# Learned estimates of DFT results for known or invented materials (not first-principles results)

Formula, Symmetry, Case, Functional, Result
Al1 Fe1 O6 Sc2, "P6̄m2, no. 187", "(0001)-oriented surface, from the bulk band edges", ML-HSE, electron affinity 4.4 eV
B2 Ru1, "R3̄m, no. 166", -, ML-r²SCAN, least unscreened plasma energy over polarisations 3.5 eV
Ag1 Cu1 Ga2 O4, "P6̄m2, no. 187", -, ML-r²SCAN, vibrational free energy (50 K) 62 meV/atom
FrAgF6, R-3, -, ML-r2SCAN shifted to the HSE06 gap, estimated onset above band gap 0.07 eV
Am2 Au4 Fr1 Li1 Mo1 O8, "Cmcm, no. 63", -, ML-r²SCAN, vibrational free energy (1000 K) -348 meV/atom
LaRhFeGa2, I-4m2, -, ML-r²SCAN, unscreened plasma energy of free electrons 2.3 eV
Co11 Ga4 Rh33, "R3̄m, no. 166", -, ML-r²SCAN, largest spin moment within a sphere 2.3 μB
Ga12 Pt6 Sb1, "R3̄m, no. 166", -, ML-r²SCAN, lowest plasmon 16 eV
BaSr3Cu6O8F4, C222, -, ML-r2SCAN shifted to the HSE06 gap, refractive index at 589 nm (along c) 1.8
Nb2 Pd8 Pt1, "C2/m, no. 12", -, ML-r²SCAN, interband ε2 (1.25 eV) 44
Al18 Co1 Mn6 Ni3 Pt1, "P3m1, no. 156", -, ML-r²SCAN, lowest plasma frequency 1.6 eV
Co7 Fe3 Te3, "R3̄m, no. 166", -, ML-r²SCAN, interband ε2 (5 eV) 6.7
Ni1 Th2 Ti1, "Amm2, no. 38", -, ML-r²SCAN, magnetisation 0.01 T
Cr1 Sb1 Ti5 V1, "Pmm2, no. 25", -, ML-r²SCAN, bulk over shear modulus 2.4
Cs1 O1 P1 Th1, "P4/nmm, no. 129", -, ML-r2SCAN shifted to the HSE06 gap, birefringence at 589 nm 0.6
MnRhPd, I4mm, -, ML-r²SCAN, interband ε2 (1 eV) 54